These calculated values have been blurred a little, so none is exact.

For Ir3Ti on amorphous Al2O3 (remark: a learned potential made the glass), the unrelaxed work of adhesion expected from approximate r2SCAN is 2.08 J/m².
The approximate r2SCAN number for the unrelaxed work of adhesion of largely disordered AlBa on amorphous HfO2 (remark: a learned potential made the glass) is about 2.51 J/m².
Approximate r2SCAN | crystalline Ta3HfN4 on amorphous Al2O3, interfacial oxygen 2 nm⁻² (remark: a learned potential made the glass) | unrelaxed work of adhesion | 1.5 J/m²
Estimated unrelaxed work of adhesion for crystalline Ta3AlN4 on amorphous HfO2, interfacial oxygen 2 nm⁻² (remark: a learned potential made the glass) (approximate r2SCAN): about 3.34 J/m².
Property: rigid work of separation; system: In (101)/ML WSi2N4; approximate r2SCAN+rVV10 value: 0.45 J/m².
At the approximate r2SCAN level, the unrelaxed work of adhesion for crystalline TaN on amorphous ZrO2, interfacial oxygen 2 nm⁻² (remark: a learned potential made the glass) is about 3.02 J/m².
